SiO2/HfO2 (amorphous, oxide dipole layer with C/Ce = 75/25) / ML-r2SCAN (remark: a learned potential made the glass; this method failed a lab check; the HfO2 is largely crystalline) / threshold shift -0.655 V
La3ZnScS7 (No. 173), Li replacing Zn, optimal growth conditions for forming the defect / ML-r2SCAN with HSE06 band edges (remark: further charges may be stable) / formation energy with Fermi level in mid gap 0.07 eV